Estimates for ideal, clean interfaces

LuPd(100) (Pm-3m) on a Ta2Ni(110) (I4/mcm) substrate by estimated r²SCAN+rVV10 → W_sep 3.88 J m-2
Ag(100) (Fm-3m) on a ZnSe(110) (F-43m) substrate by estimated r²SCAN+rVV10 (remark: this method failed a lab check: work of separation) → W_sep 0.78 J m-2